Estimates for ideal, clean interfaces

When a film of cubic vanadium dihydride (110) on cubic cobalt chromite (110) is calculated with ML-predicted r2SCAN+rVV10 (remark: this method failed a lab check: work of separation), the work of separation is 2.17 J/m².

We ran ML-predicted r2SCAN+rVV10 on a film of cubic rubidium oxide (110) on cubic SiGe(110) and found that its work of separation is 1.36 J/m².

We ran ML-predicted r2SCAN+rVV10 on P-3m1 SrMg2As2(0001) on R-3 MgTiO3(0001) and found that its work of separation is 1.2 J/m².

When Fm-3m ScS(100) on P-3m1 Ge2Sb2Te5(0001) is calculated with ML-predicted r2SCAN+rVV10 (remark: this method failed a lab check: work of separation), the work of separation is 0.72 J/m².

When a film of cubic titanium carbide (100) on orthorhombic Ba₂PdF₆(100) is calculated with ML-predicted r2SCAN+rVV10 (remark: this method failed a lab check: work of separation), the work of separation is 1.09 J/m².

We ran ML-predicted r2SCAN+rVV10 on a film of cubic niobium-tin(100) on β-DyH₂(110) and found that its work of separation is 2.33 J/m².

We ran ML-predicted r2SCAN+rVV10 on a film of H-phase Ti₂AlN(0001) on rhombohedral perovskite LaCuO₃(11-20) and found that its work of separation is 7.27 J/m².

When P213 OsSi(110) on Pm-3m KTaO3(110) is calculated with ML-predicted r2SCAN+rVV10, the work of separation is 1.57 J/m².

When a film of β-Co(100) on tetragonal Hf₃Ge₂(110) is calculated with ML-predicted r2SCAN+rVV10, the work of separation is 4.49 J/m².

When a film of cubic germanium(100) on monoclinic Ba₂ZnO₃(001) is calculated with ML-predicted r2SCAN+rVV10, the work of separation is 1.24 J/m².

When RuAl(110) on MoN-ended MoN(11−20) (δ-MoN structure) is calculated with ML-predicted r2SCAN+rVV10 (remark: this method has passed no lab check, and failed one on pairs that react), the work of separation is 3.85 J/m².

When Pbcm TlF(100) on Pnma GdScO3(110) is calculated with ML-predicted r2SCAN+rVV10, the work of separation is 0.88 J/m².

We ran ML-predicted r2SCAN+rVV10 on a film of tetragonal Ir₃Si(001) on cubic strontium oxide (100) (remark: this method failed a lab check: work of separation) and found that its work of separation is 1.25 J/m².

When a film of hexagonal Nb₃Te₄(10-10) on trigonal silica(10-10) is calculated with ML-predicted r2SCAN+rVV10 (remark: this method failed a lab check: work of separation), the work of separation is 1.45 J/m².

We ran ML-predicted r2SCAN+rVV10 on a film of orthorhombic Pd₃S(001) on cubic beryllium selenide (110) (remark: this method failed a lab check: work of separation) and found that its work of separation is 0.99 J/m².

When a film of body-centered cubic molybdenum(111) on trigonal praseodymium oxysulfide (01-11) is calculated with ML-predicted r2SCAN+rVV10 (remark: this method failed a lab check: work of separation), the work of separation is 1.67 J/m².

When a film of cubic nickel monoaluminide (110) on rhombohedral PdCoO₂(01-15) is calculated with ML-predicted r2SCAN+rVV10, the work of separation is 2.84 J/m².

When a film of tetragonal titanium diantimonide (101) on C15 PrPt₂(100) is calculated with ML-predicted r2SCAN+rVV10, the work of separation is 2.61 J/m².

We ran ML-predicted r2SCAN+rVV10 on Cmcm YSi(001) on Fm-3m Ag(100) and found that its work of separation is 1.85 J/m².

We ran ML-predicted r2SCAN+rVV10 on Pnma PtGe(101) on P63/mmc Ti(10-11) and found that its work of separation is 4.17 J/m².

We ran ML-predicted r2SCAN+rVV10 on a film of body-centered cubic sodium(100) on tetragonal copper cadmium germanium selenide (001) (remark: this method failed a lab check: work of separation) and found that its work of separation is 1.82 J/m².

When Pm-3m LiTl(100) on P63/mmc WB2(0001) is calculated with ML-predicted r2SCAN+rVV10, the work of separation is 2.53 J/m².

We ran ML-predicted r2SCAN+rVV10 on a film of cubic lithium sulfide (111) on rhombohedral boron subarsenide (0001) and found that its work of separation is 0.73 J/m².

When a film of rhombohedral HgIn(01-12) on orthorhombic Ba₂ZnBi₂(010) is calculated with ML-predicted r2SCAN+rVV10 (remark: this method failed a lab check: work of separation), the work of separation is 0.92 J/m².

When a film of cubic barium magnesium tungstate (111) on orthorhombic neodymium orthoborate (011) is calculated with ML-predicted r2SCAN+rVV10, the work of separation is 1.85 J/m².

When P42/mnm MgSb2O6(101) on P2/c ScNbO4(010) is calculated with ML-predicted r2SCAN+rVV10, the work of separation is 1.09 J/m².

We ran ML-predicted r2SCAN+rVV10 on a film of NaCl-type indium monotelluride (111) on cubic xenon(111) (remark: this method failed a lab check: work of separation) and found that its work of separation is 0.19 J/m².

We ran ML-predicted r2SCAN+rVV10 on a film of L12 TmIn₃(100) on tetragonal TiAlN₂(001) [rock salt (100)] and found that its work of separation is 1.73 J/m².

When the lanthanum(001)/Si-terminated lanthanum oxyorthosilicate (010) interface is calculated with ML-predicted r2SCAN+rVV10 (remark: this method failed a lab check: a work of adhesion's change between two substrates), the work of separation is 1.16 J/m².

When a film of cubic ScPt(110) on β-Co(111) is calculated with ML-predicted r2SCAN+rVV10, the work of separation is 3.29 J/m².

When Fm-3m GeTe(110) on Fddd Sc2Te3(001) is calculated with ML-predicted r2SCAN+rVV10, the work of separation is 0.8 J/m².

When a film of loellingite iron diarsenide (010) on tetragonal CuBSe₂(101) is calculated with ML-predicted r2SCAN+rVV10, the work of separation is 0.72 J/m².